CuPd(110)–CaWO4(001) (scheelite structure) interface
functional: ML-r2SCAN+rVV10 with HSE06 band edges
Schottky barrier height for electrons: 1.5 eV

barium magnesium hafnium oxide glass (Ba0.49Mg0.29Hf0.22O1.22)
functional: ML-r2SCAN with HSE06's shift
remark: a learned potential made the glass; this method failed a lab check
estimated optical gap E_opt from Tauc extrapolation: 4.7 eV

CrScTeO6(010) slab (Pc, no. 7)
functional: ML-r2SCAN+U
ionization potential: 6.5 eV

GeCd2O3 (Imm2)
functional: ML-HSE06 hybrid DFT
high-frequency relative permittivity: 4.7

Se-Ge-Sb glass (37 at.% Ge and 14 at.% Sb, balance Se)
functional: ML-r2SCAN+D3
remark: a learned potential made the glass
formation energy: -0.1 eV per atom

hafnium gallium oxide glass (Hf0.64Ga0.36O1.82)
functional: ML-r2SCAN+rVV10
remark: a learned potential made the glass
Young's modulus: 137 GPa

Sb2TeS2 (R3m), neutral Te vacancy, Te-rich
functional: ML-r2SCAN+rVV10
defect formation enthalpy ΔH_f: 1.5 eV

Tl impurity in Rh at T = 900 K
functional: ML-r2SCAN meta-GGA
ΔG_seg (bulk → GB): -0.8 eV

ZnPdF6(01-12) (R-3)/MoTe2(0001) (P6_3/mmc) interface, fit 2
functional: ML-r2SCAN+rVV10 with HSE06 band edges
VBO (ZnPdF6 − MoTe2): -3.1 eV

ZrTi3Te8 (Pmmm)
functional: ML-r2SCAN+rVV10
estimated electronic band gap: 0.0 eV

TlSi6Te8(11-20) slab (P-3, no. 147)
functional: ML-r2SCAN meta-GGA
ΔE_F* (r2SCAN): -1.3 eV

CrMn3P3 (P6_3/mmc, no. 194)
functional: ML-r2SCAN meta-GGA
plasma energy ħω_p: 2.3 eV